Estimated by a model fitted to DFT

## Fm-3m Ag(111) on P63mc CdBr2(0001)
ML-estimated r²SCAN+rVV10 results
remark: this method failed a lab check: work of separation
work of separation: 0.37 J/m²

## Mo2GaC (0001) (P63/mmc)/SnO (001) (P4/nmm) interface
ML-estimated r²SCAN+rVV10 results
remark: this method failed a lab check: work of separation
work of separation: 2.06 J/m²

## CaGa2As2 (10-14) (R-3m)/BaSb2O6 (11-20) (P-31m) interface
ML-estimated r²SCAN+rVV10 results
work of separation: 1.1 J/m²

## Pt (111)/Li2CO3 (001) (zabuyelite structure)
ML-estimated r²SCAN+rVV10 results
remark: this method failed a lab check: a work of adhesion's change between two substrates
work of separation: 0.55 J/m²

## P63mc Ru7B3(0001) on Fm-3m Ag(111)
ML-estimated r²SCAN+rVV10 results
work of separation: 3.01 J/m²

## Pm-3m LaZn(110) on I4/mmm WSi2(101)
ML-estimated r²SCAN+rVV10 results
work of separation: 2.87 J/m²

## Cd (0001)/NaTaO3 (120) (orthorhombic perovskite structure)
ML-estimated r²SCAN+rVV10 results
remark: this method failed a lab check: a work of adhesion's change between two substrates
work of separation: 0.37 J/m²

## Hf (0001)/NaTaO3 (010) (orthorhombic perovskite structure)
ML-estimated r²SCAN+rVV10 results
remark: this method failed a lab check: a work of adhesion's change between two substrates
work of separation: 1.36 J/m²

## RuO2 (110) (P42/mnm)/NdZn (110) (Pm-3m) interface
ML-estimated r²SCAN+rVV10 results
work of separation: 3.88 J/m²

## Fe (100) (Im-3m)/PbS (110) (Fm-3m) interface
ML-estimated r²SCAN+rVV10 results
remark: this method failed a lab check: work of separation
work of separation: 1.88 J/m²

## F-43m ZnS(110) on I-42d CuPN2(101)
ML-estimated r²SCAN+rVV10 results
work of separation: 0.85 J/m²

## Zn(0001) on NaTaO3(001) (orthorhombic perovskite structure)
ML-estimated r²SCAN+rVV10 results
remark: this method failed a lab check: a work of adhesion's change between two substrates
work of separation: 0.56 J/m²

## C (111) (Fd-3m)/Ba3In2O6 (001) (I4/mmm) interface
ML-estimated r²SCAN+rVV10 results
work of separation: 0.84 J/m²

## TiB (001) (Pnma)/NaO (10-10) (P-62m) interface
ML-estimated r²SCAN+rVV10 results
remark: this method failed a lab check: work of separation
work of separation: 4.85 J/m²

## K2PtS2 (011) (Immm)/CaGeN2 (110) (I-42d) interface
ML-estimated r²SCAN+rVV10 results
work of separation: 0.45 J/m²

## PtSn2 (110) (Fm-3m)/Ru2B3 (10-10) (P63/mmc) interface
ML-estimated r²SCAN+rVV10 results
work of separation: 2.27 J/m²